| compound | method | density [g/cm³] |
|---|---|---|
| amorphous Al23.8Si11.7La4.8O46.6N13.1 | an ML model of a learned potential | 3.42 |
| amorphous Al-Si-Ti-O (cation ratio Al:Si:Ti = 52:44:4) | an ML model of a learned potential | 2.53 |